Estimates from a network trained on simulations for known or invented materials (not calculations)

With ML-r²SCAN, we obtain for Ba2Pd3CuTi4 (space group #115) a ρλ product along the best axis of 15.7 ×10⁻¹⁶ Ω m².
Calculations on amorphous Fe56Zr19B13C12 (at.%) with ML-r²SCAN (remark: a learned potential made the glass) yield a mean number of nearest neighbours of 11.3.
Calculations on TiTa4Fe5 (space group #123) with ML-r²SCAN yield a bare Drude plasma energy of 4.66 eV.
Calculations on Ba5Au2Sn2 (space group Cmce) with ML-r²SCAN yield a ρλ product along the best axis of 40.2 ×10⁻¹⁶ Ω m².
Calculations on SZn2(PO4)2 (space group P-1) with ML-r²SCAN yield a zero-point energy correction of 91 meV atom⁻¹.
Calculations on Ba3NiAg3 (space group #12) with ML-r²SCAN yield an rms electron group velocity at EF of 3.38 ×10⁵ m/s.
Calculations on YAl3Fe2H3O11 (space group P-1) with ML-r2SCAN+U yield a volume magnetization μ0M of 0.002 T.
Calculations on amorphous In21Ge3Te76 (at.%) with ML-r2SCAN+rVV10 (remark: a learned potential made the glass) yield a mean number of nearest neighbours of 2.9.